# Predictions of a model fitted to DFT for real and hypothetical materials (not calculations)

NaTaO3/BaTiO3 heterostructure, (001) orientation, at the in-plane lattice constant of KTaO3 by an ML model of a dielectric-dependent hybrid + spin-orbit coupling (remark: this method failed a lab check) -> conduction band lineup (BaTiO3 measured from NaTaO3) -0.50 eV
β-In0.25Ga1.75O3/β-Al1.5In0.5O3 on β-Al0.75In0.25GaO3(001) by an ML model of a dielectric-dependent hybrid + spin-orbit coupling (remark: this method failed a lab check) -> conduction band lineup (β-Al1.5In0.5O3 measured from β-In0.25Ga1.75O3) 0.96 eV
BaZr0.5Ti0.5O3/SrHfO3 heterostructure, (001) orientation, at the in-plane lattice constant of BaSnO3 by an ML model of a dielectric-dependent hybrid + spin-orbit coupling (remark: this method failed a lab check) -> conduction band lineup (SrHfO3 measured from BaZr0.5Ti0.5O3) 1.91 eV
LaSc0.75Lu0.25O3/SrHfO3 heterostructure, (001) orientation, at the in-plane lattice constant of KTaO3 by an ML model of a dielectric-dependent hybrid + spin-orbit coupling (remark: this method failed a lab check) -> conduction band lineup (SrHfO3 measured from LaSc0.75Lu0.25O3) -0.56 eV
CaHfO3/Ba0.5Ca0.5SnO3 on Ba0.5Sr0.5Zr0.75Sn0.25O3(001) by an ML model of a dielectric-dependent hybrid + spin-orbit coupling (remark: this method failed a lab check) -> conduction band lineup (Ba0.5Ca0.5SnO3 measured from CaHfO3) -3.11 eV
β-AlGaO3/β-Al1.5In0.5O3 on β-Al0.5Ga1.5O3(−201) by an ML model of a dielectric-dependent hybrid + spin-orbit coupling (remark: this method failed a lab check) -> conduction band lineup (β-Al1.5In0.5O3 measured from β-AlGaO3) 0.09 eV
AgTaO3/SrSnO3 heterostructure, (001) orientation, at the in-plane lattice constant of K0.5Ag0.5NbO3 by an ML model of a dielectric-dependent hybrid + spin-orbit coupling (remark: this method failed a lab check) -> conduction band lineup (SrSnO3 measured from AgTaO3) 0.11 eV
Sr0.5Ca0.5Zr0.75Ti0.25O3/CaHfO3 on KTaO3(001) by an ML model of a dielectric-dependent hybrid + spin-orbit coupling (remark: this method failed a lab check) -> conduction band lineup (CaHfO3 measured from Sr0.5Ca0.5Zr0.75Ti0.25O3) 1.71 eV
AgNbO3/Ba0.5Pb0.5TiO3 heterostructure, (001) orientation, at the in-plane lattice constant of BiScO3 by an ML model of a dielectric-dependent hybrid + spin-orbit coupling (remark: this method failed a lab check) -> conduction band lineup (Ba0.5Pb0.5TiO3 measured from AgNbO3) 0.31 eV
PbSnO3/LaAl0.5Sc0.5O3 heterostructure, (001) orientation, at the in-plane lattice constant of PbSnO3 by an ML model of a dielectric-dependent hybrid + spin-orbit coupling (remark: this method failed a lab check) -> conduction band lineup (LaAl0.5Sc0.5O3 measured from PbSnO3) 2.52 eV
LaAl0.75Lu0.25O3/LaAl0.5Sc0.5O3 heterostructure, (001) orientation, at the in-plane lattice constant of SrTiO3 by an ML model of a dielectric-dependent hybrid + spin-orbit coupling (remark: this method failed a lab check) -> conduction band lineup (LaAl0.5Sc0.5O3 measured from LaAl0.75Lu0.25O3) 0.15 eV
Ba0.5Sr0.5Ti0.5Ge0.5O3/K0.5Na0.5SbO3 heterostructure, (001) orientation, at the in-plane lattice constant of SrTiO3 by an ML model of a dielectric-dependent hybrid + spin-orbit coupling (remark: this method failed a lab check) -> conduction band lineup (K0.5Na0.5SbO3 measured from Ba0.5Sr0.5Ti0.5Ge0.5O3) -2.92 eV
β-Al1.5In0.5O3/β-Al0.5Ga1.5O3 heterostructure, (001) orientation, at the in-plane lattice constant of β-AlGaO3 by an ML model of a dielectric-dependent hybrid + spin-orbit coupling (remark: this method failed a lab check) -> conduction band lineup (β-Al0.5Ga1.5O3 measured from β-Al1.5In0.5O3) -0.33 eV
YLuO3/LaAl0.5Lu0.5O3 heterostructure, (001) orientation, at the in-plane lattice constant of SrZrO3 by an ML model of a dielectric-dependent hybrid + spin-orbit coupling (remark: this method failed a lab check) -> conduction band lineup (LaAl0.5Lu0.5O3 measured from YLuO3) -0.06 eV
β-Al0.75In0.25GaO3/β-Al1.25In0.25Ga0.5O3 heterostructure, (001) orientation, at the in-plane lattice constant of β-Al0.75Ga1.25O3 by an ML model of a dielectric-dependent hybrid + spin-orbit coupling (remark: this method failed a lab check) -> conduction band lineup (β-Al1.25In0.25Ga0.5O3 measured from β-Al0.75In0.25GaO3) 0.24 eV
NaNbO3/Ba0.5Sr0.5TiO3 heterostructure, (001) orientation, at the in-plane lattice constant of SrHfO3 by an ML model of a dielectric-dependent hybrid + spin-orbit coupling (remark: this method failed a lab check) -> conduction band lineup (Ba0.5Sr0.5TiO3 measured from NaNbO3) 0.26 eV